triclinic Pt3HfS3 in No. 1 | ML-hybrid DFT (HSE06) | predicted E_gap: 0.00 eV
orthorhombic RbK2LiBr4 in No. 63 | ML-hybrid DFT (HSE06) | predicted E_gap: 5.53 eV